Learned estimates of DFT results for known or invented materials (not first-principles results)

We ran ML-HSE06+SOC on the junction between Ge0.4375Si0.5625 and Si0.78125Ge0.1875Sn0.03125, strained to Si0.59375Ge0.40625 (110) (remark: this method failed a lab check) and found that its valence band offset E_v(Si0.5625Ge0.4375) − E_v(Si0.78125Ge0.1875Sn0.03125) is 0.1 eV. We ran ML-HSE06+SOC on the junction between Ge0.9375Si0.0625 and germanium, strained to Ge (110) (remark: this method failed a lab check) and found that its valence band offset E_v(Si0.0625Ge0.9375) − E_v(Ge) is 0.0 eV. When the junction between Ga0.75In0.25Sb and Al0.3125In0.6875As, strained to InP (110) is calculated with ML-HSE06+SOC (remark: this method failed a lab check), the valence band offset E_v(In0.25Ga0.75Sb) − E_v(In0.6875Al0.3125As) is 1.1 eV. We ran ML-HSE06+SOC on the junction between In0.125Al0.375Ga0.5N and Ga0.6875Al0.3125N, strained to AlN (0001) (remark: this method failed a lab check) and found that its valence band offset E_v(In0.125Al0.375Ga0.5N) − E_v(Al0.3125Ga0.6875N) is 0.2 eV. When Si0.9375Sn0.0625/Si0.6875Ge0.3125 on GaAs(001) is calculated with ML-HSE06+SOC (remark: this method failed a lab check), the valence band offset E_v(Si0.9375Sn0.0625) − E_v(Si0.6875Ge0.3125) is -0.1 eV. We ran ML-HSE06+SOC on the junction between GaSb0.5625As0.4375 and In0.625Al0.1875Ga0.1875As0.4375Sb0.5625, strained to InSb (110) (remark: this method failed a lab check) and found that its valence band offset E_v(GaAs0.4375Sb0.5625) − E_v(In0.625Al0.1875Ga0.1875As0.4375Sb0.5625) is 0.2 eV. We ran ML-HSE06+SOC on AlAs0.8125P0.1875/Hg0.5Zn0.5S on GaAs(110) (remark: this method failed a lab check) and found that its valence band offset E_v(AlAs0.8125P0.1875) − E_v(Hg0.5Zn0.5S) is 0.6 eV. We ran ML-HSE06+SOC on the junction between Ga0.1875Al0.8125Sb and gallium antimonide, strained to InAs (001) (remark: this method failed a lab check) and found that its valence band offset E_v(Al0.8125Ga0.1875Sb) − E_v(GaSb) is -0.4 eV. We ran ML-HSE06+SOC on GaAs/Al0.25Ga0.75Sb on In0.5Ga0.5P0.5Sb0.5(001) (remark: this method failed a lab check) and found that its valence band offset E_v(GaAs) − E_v(Al0.25Ga0.75Sb) is -0.4 eV. When the junction between Cd0.375Zn0.625Se and indium phosphide, strained to InP (001) is calculated with ML-HSE06+SOC (remark: this method failed a lab check), the valence band offset E_v(Zn0.625Cd0.375Se) − E_v(InP) is -0.3 eV. When the junction between Hg0.25Zn0.25Mg0.5S and ZnSe0.625S0.375, strained to GaAs (001) is calculated with ML-HSE06+SOC (remark: this method failed a lab check), the valence band offset E_v(Hg0.25Zn0.25Mg0.5S) − E_v(ZnS0.375Se0.625) is -0.7 eV. When the junction between Mg0.3125Hg0.6875Se and In0.5625Ga0.4375As0.125P0.25Sb0.625, strained to In0.625Al0.375As (001) is calculated with ML-HSE06+SOC (remark: this method failed a lab check), the valence band offset E_v(Hg0.6875Mg0.3125Se) − E_v(In0.5625Ga0.4375As0.125P0.25Sb0.625) is -1.0 eV. We ran ML-HSE06+SOC on the junction between aluminum arsenide and Al0.4375Ga0.5625As0.3125P0.6875, strained to GaAs0.25P0.75 (110) (remark: this method failed a lab check) and found that its valence band offset E_v(AlAs) − E_v(Al0.4375Ga0.5625As0.3125P0.6875) is 0.2 eV. When In0.1875Al0.4375Ga0.375N/Al0.5625Ga0.4375N on GaN(0001) is calculated with ML-HSE06+SOC (remark: this method failed a lab check), the valence band offset E_v(In0.1875Al0.4375Ga0.375N) − E_v(Al0.5625Ga0.4375N) is 0.3 eV. When In0.0625Ga0.9375Sb/Al0.75Ga0.25As0.1875Sb0.8125 on GaSb(110) is calculated with ML-HSE06+SOC (remark: this method failed a lab check), the valence band offset E_v(In0.0625Ga0.9375Sb) − E_v(Al0.75Ga0.25As0.1875Sb0.8125) is 0.4 eV. We ran ML-HSE06+SOC on Ge/In0.125Al0.875As0.5Sb0.5 on Ge(001) (remark: this method failed a lab check) and found that its valence band offset E_v(Ge) − E_v(In0.125Al0.875As0.5Sb0.5) is 0.3 eV. When the junction between Al0.375Ga0.625As0.0625P0.9375 and Mg0.8125Zn0.1875Se, strained to Al0.5625Ga0.4375P (110) is calculated with ML-HSE06+SOC (remark: this method failed a lab check), the valence band offset E_v(Al0.375Ga0.625As0.0625P0.9375) − E_v(Zn0.1875Mg0.8125Se) is 0.8 eV. We ran ML-HSE06+SOC on the junction between GaSb0.1875P0.8125 and Al0.375Ga0.625As0.1875P0.8125, strained to AlAs0.25P0.75 (001) (remark: this method failed a lab check) and found that its valence band offset E_v(GaP0.8125Sb0.1875) − E_v(Al0.375Ga0.625As0.1875P0.8125) is 0.6 eV. We ran ML-HSE06+SOC on Si0.21875Ge0.78125/Si0.03125Ge0.96875 on Si0.5Ge0.5(001) (remark: this method failed a lab check) and found that its valence band offset E_v(Si0.21875Ge0.78125) − E_v(Si0.03125Ge0.96875) is -0.2 eV. We ran ML-HSE06+SOC on In0.5Ga0.5As0.9375P0.0625/In0.125Al0.875As0.8125Sb0.1875 on InP(110) (remark: this method failed a lab check) and found that its valence band offset E_v(In0.5Ga0.5As0.9375P0.0625) − E_v(In0.125Al0.875As0.8125Sb0.1875) is 0.2 eV. We ran ML-HSE06+SOC on the junction between GaP0.3125As0.6875 and gallium arsenide, strained to InP (110) (remark: this method failed a lab check) and found that its valence band offset E_v(GaAs0.6875P0.3125) − E_v(GaAs) is -0.1 eV. When the junction between Ga0.8125Al0.1875As and Al0.5In0.5P, strained to GaP0.625Sb0.375 (001) is calculated with ML-HSE06+SOC (remark: this method failed a lab check), the valence band offset E_v(Al0.1875Ga0.8125As) − E_v(In0.5Al0.5P) is 0.7 eV. When In0.5Ga0.5P/Si0.96875Sn0.03125 on AlP0.875Sb0.125(110) is calculated with ML-HSE06+SOC (remark: this method failed a lab check), the valence band offset E_v(In0.5Ga0.5P) − E_v(Si0.96875Sn0.03125) is -0.2 eV. When the junction between Ge0.9375Si0.0625 and GaSb0.5P0.5, strained to Ge (110) is calculated with ML-HSE06+SOC (remark: this method failed a lab check), the valence band offset E_v(Si0.0625Ge0.9375) − E_v(GaP0.5Sb0.5) is 0.2 eV.